1. lithium calcium phosphate (LiCaPO4) [No. 82], Br(O): ML-r²SCAN with HSE06 band edges (remark: further charges may be stable) donor level (+/0) below Ec 2.9 eV
2. HgCu2SiTe3Se [No. 8], Br(Se): ML-r²SCAN+rVV10 with HSE06 band edges (remark: further charges may be stable) donor level (+/0) below Ec 0.0 eV
3. In3Sc2YSe6 [No. 12], I(Se): ML-HSE06 (remark: further charges may be stable) donor level (+/0) below Ec 0.0 eV
4. strontium gallate (SrGa2O4) [No. 33], O(i): ML-r²SCAN with HSE06 band edges (remark: further charges may be stable) donor level (+/0) below Ec 3.6 eV
5. NaNbF6 [R-3], F vacancy: ML-r²SCAN with HSE06 band edges (remark: further charges may be stable) donor level (+/0) below Ec 2.1 eV
6. La2Cu2O2TeS [P4mm], Zr on La's site: ML-r²SCAN with HSE06 band edges (remark: further charges may be stable) donor level (+/0) below Ec 0.7 eV
7. Li2CN2 [I4/mmm], Er on Li's site: ML-DD-RSH-CAM (remark: further charges may be stable; 4f levels left out) donor level (+/0) below Ec 2.1 eV
8. ordered Ga0.25Al0.75P [No. 215], Cr(Ga): ML-HSE06 (remark: further charges may be stable) donor level (+/0) below Ec 1.7 eV